Machine-learning estimates, not calculations

SiC, Ni on interstitial sites with charge +1, 3C
functional: ML-estimated r2SCAN
migration barrier: 1.9 eV

ZrO2, Sb on interstitial sites [+1], tetragonal
functional: surrogate r2SCAN
activation energy for migration: 1.27 eV